the tetragonal FeLiO<sub>8</sub>Se<sub>2</sub> (001) surface (P-4) was studied in ML-DFT-r2SCAN, where its surface energy equals 0.39 J/m2.

the tetragonal AlIrLu<sub>2</sub> (210) surface (P4/mmm) was studied in ML-DFT-r2SCAN, where its surface energy equals 1.47 J/m2.

Within ML-DFT-r2SCAN, the tetragonal AuIn<sub>12</sub>Mg<sub>3</sub>Rh<sub>3</sub>Zn<sub>3</sub> (112) surface (I4/mcm) is found to have a surface energy of 0.80 J/m2.

the hexagonal Pd<sub>6</sub>Si<sub>4</sub>Sr (11-20) surface (P-6m2) was studied in ML-DFT-r2SCAN, where its surface energy equals 1.24 J/m2.